These calculated values have been blurred a little, so none is exact

approximate HSE06 predicts that the N<sub>O</sub>-V<sub>O</sub> complex in monoclinic ZnGaInO<sub>4</sub> in P2/m (an ordered alloy) has a binding energy (positive if they attract) (between neutral defects) of 0.23 eV. approximate HSE06 gives the Ca<sub>Hf</sub>-Ti<sub>Hf</sub> complex in monoclinic HfO<sub>2</sub> (remark: the host may rearrange around Ca_Hf–Ti_Hf(0); the host may rearrange around Ca_Hf(0)) a binding energy (positive if they attract) (between neutral defects) of 0.78 eV. approximate r2SCAN gives Ta<sub>i</sub> diffusion in zincblende ZnTe in F-43m (1+ charge state, unpaired electrons: 2) (remark: The search reached its limit of time before it had tried every likely hop, so a lower path is likelier than usual) a migration barrier (in all three dimensions) of 1.4 eV. approximate HSE06 predicts that Al on Hf's site next to N on O's site in HfZrO4 in Pc (an ordered alloy) (remark: the host may rearrange around Al_Hf–N_O(+6); Al_Hf–N_O(+6) may not be converged; Al_Hf–N_O(+4) has rearranged away from the named sites) has a transition level above valence band (+6/+4) of 1.17 eV. approximate HSE06 predicts that the Se<sub>S</sub>-V<sub>S</sub> complex in 2H-MoS<sub>2</sub> in P6<sub>3</sub>/mmc (remark: Se_S–v_S(-1) has its parts in two layers) has a transition level above valence band (0/-1) of 0.85 eV. approximate HSE06 gives C on Al's site next to a vacancy of Al in α-Al2O3 in R-3c (remark: C_Al–v_Al(-5) may not be converged; the host may rearrange around C_Al–v_Al(-7); C_Al–v_Al(-7) may not be converged) a transition level above valence band (-5/-7) of 6.97 eV. approximate HSE06 gives the Be<sub>Ga</sub>-Cl<sub>O</sub> complex in beta-Ga<sub>2</sub>O<sub>3</sub> in C2/m a binding energy (positive if they attract) (Be_Ga(0) + Cl_O(+1) → Be_Ga–Cl_O(+1)) of 1.09 eV. approximate HSE06 predicts that Si on Y's site next to Zr on Y's site in cubic Y2O3 in Ia-3 has a transition level above valence band (-1/-2) of 5.08 eV. approximate HSE06 predicts that the Cl<sub>Se</sub>-Cl<sub>Se</sub> complex in 2H-WSe<sub>2</sub> has a binding energy (positive if they attract) (between neutral defects) of 0.06 eV. approximate HSE06 gives Al on Zn's site next to a vacancy of Se in zinc-blende ZnSe in F-43m (remark: the host may rearrange around Al_Zn–v_Se(-1)) a transition level above valence band (+1/-1) of 1.89 eV. approximate HSE06 gives a vacancy of Ge next to a vacancy of Ge in zinc-blende SiGe in F-43m (an ordered alloy) (remark: v_Ge–v_Ge(0) can rearrange into a lower defect; v_Ge(0) can rearrange into a lower defect) a binding energy (positive if they attract) (v_Ge(0) + v_Ge(0) → v_Ge–v_Ge(0)) of 1.28 eV. approximate r2SCAN gives C migration by the vacancy mechanism in GeO2 in P3121 (α-quartz, on O's site, paired with a vacancy of O, charge -2) a migration barrier (along [0 0 1]) of 2.59 eV. approximate r2SCAN gives Cu<sub>i</sub> diffusion in fluorite-type CaF<sub>2</sub> in Fm-3m (2+ charge state, unpaired electrons: 1) a migration barrier (in all three dimensions) of 2.13 eV. approximate r2SCAN predicts that P<sub>i</sub> diffusion in zincblende GaAs in F-43m (1- charge state) has a migration barrier (in all three dimensions) of 0.76 eV. approximate HSE06 predicts that the Ge<sub>Zr</sub>-Ti<sub>Zr</sub> complex in baddeleyite (ZrO<sub>2</sub>) has a binding energy (positive if they attract) (between neutral defects) of -0.24 eV. approximate r2SCAN predicts that Sb<sub>i</sub> diffusion in zincblende InP in F-43m (3+ charge state) has a migration barrier (in all three dimensions) of 0.82 eV.